Surrogate-model predictions

orthorhombic Rb2P3(111)/rock-salt MgO(100) was studied in ML-predicted r²SCAN+rVV10, where its W_sep equals 0.38 J/m².
tetragonal Ti5Te4(100)/olivine-type Ca2GeO4(010) was studied in ML-predicted r²SCAN+rVV10 (remark: this method failed a lab check: work of separation), where its W_sep equals 0.74 J/m².
trigonal IrGe4(0001)/orthorhombic YGe(001) was studied in ML-predicted r²SCAN+rVV10, where its W_sep equals 2.02 J/m².
Within ML-predicted r²SCAN+rVV10, hexagonal Hf(10-10)/hexagonal NbSi2(0001) is found to have a W_sep of 4.06 J/m².